Surrogate-model predictions

Formula, Theory, Remark, Work of separation [J/m²]
Pm-3m PrB6(111) on Fm-3m Au(100), ML-predicted r2SCAN+rVV10, -, 1.9
trigonal TiSe2(0001)/orthorhombic YF3(010) interface, ML-predicted r2SCAN+rVV10, this method failed a lab check: work of separation, 0.2
Ir(111)/Si2N2O(010) stack, ML-predicted r2SCAN+rVV10, this method failed its lab check, 2.3
cubic DyH2(111)/monoclinic PbTi3O7(001) interface, ML-predicted r2SCAN+rVV10, this method failed a lab check: work of separation, 2.2
Pbam Y4C5(110) on I4/mmm Mn2Au(001), ML-predicted r2SCAN+rVV10, -, 2.4
rhombohedral KTbS2(10-14)/tetragonal MgSiAs2(001) interface, ML-predicted r2SCAN+rVV10, -, 0.7
rhombohedral GeSb2Te4(0001)/palmierite-type Sr3V2O8(0001) interface, ML-predicted r2SCAN+rVV10, -, 0.3
tetragonal GeO2(100)/monoclinic Zn2V2O7(110) interface, ML-predicted r2SCAN+rVV10, -, 0.9
fcc Al(111)/cubic Sc3InN(110) interface, ML-predicted r2SCAN+rVV10, -, 1.8
α-SeO2(100)/tetragonal AgGaS2(110) interface, ML-predicted r2SCAN+rVV10, -, 0.4
L10 MnPt(101)/tetragonal Sr2ZnN2(001) interface, ML-predicted r2SCAN+rVV10, this method failed a lab check: work of separation, 1.2
Fm-3m Ag(110) on Pmc21 InGaN2(100) [wurtzite (11-20)], ML-predicted r2SCAN+rVV10, this method failed a lab check: work of separation, 1.4